Estimated by a model fitted to DFT

Compound; Symmetry; Case; Functional; Remark; Result
α-quartz SiO2; -; 1NN complex of one As atom in place of a host Si atom with Y occupying one Si site; ML-predicted HSE06; -; E_B (neutral) 4.08 eV
polar orthorhombic HfO2; -; P on the Hf site paired with W substituting for Hf; estimated HSE06; shallow levels aren't counted; ε(-3/-4) referenced to the valence band edge 5.21 eV
ZnO; P63mc; mobile interstitial Mo with charge +4, wurtzite; estimated HSE06; -; migration barrier 1.44 eV
4H-SiC; -; P on Si's site next to a vacancy of C; ML-HSE06; -; binding energy (positive if they attract) (P_Si(+1) + v_C(+2) → P_Si–v_C(+3)) -0.62 eV
bulk 2H-WSe2; -; S at a site normally held by Se directly beside Hf at a site normally held by W; estimated HSE06; shallow levels aren't counted; 0/-1 level relative to the VBM 0.21 eV
orthorhombic Si2N2O; -; vacancy on the N sublattice and Ag occupying one Si site side by side; estimated HSE06; -; binding energy of the complex formed via Ag_Si(-3) + v_N(-1) → Ag_Si–v_N(-4) -0.28 eV
rock-salt MgO; -; Ag atom occupying a Mg site next to Sc on the Mg site; ML-predicted HSE06; -; binding energy for E_F pinned at the valence band's top -0.28 eV
bixbyite Sc2O3; -; Y occupying one Sc site with the I_O substitutional defect as its nearest neighbour; surrogate HSE06; shallow levels aren't counted; E(+3/+1) − E_VBM 0.69 eV
hexagonal La2O3; -; +1 state of P in interstitial configuration; surrogate r2SCAN; -; migration barrier 1.21 eV
β-Si3N4; -; Re on Si's site next to interstitial O; surrogate HSE06; shallow levels aren't counted; position of the +2/+1 level above the VBM 0.5 eV
Ag; Fm-3m; vanadium migration by the vacancy mechanism, fcc, on Ag's site, paired with a vacancy of Ag; estimated r²SCAN; -; migration barrier 0.63 eV
3C-GaP; -; complex of a Be_i interstitial and interstitial chlorine; surrogate HSE06; shallow levels aren't counted; thermodynamic +3/+1 level above the valence band 0.27 eV